Estimated by a model fitted to DFT

- tetragonal FePd(001)/orthorhombic Nb₃B₄(001): ML-r2SCAN+rVV10 work of separation (WoS) 5.1 J/m2
- P42/mnm GeO2(100) on P-3m1 Mg3Sb2(10-11): ML-r2SCAN+rVV10 work of separation (WoS) 0.9 J/m2
- hexagonal CrSb(0001)/orthorhombic ZrSi(001): ML-r2SCAN+rVV10 work of separation (WoS) 2.5 J/m2
- hexagonal Ta₂GaC(0001)/tetragonal AgTcO₄(101): ML-r2SCAN+rVV10 (remark: this method failed a lab check: work of separation) work of separation (WoS) 3.9 J/m2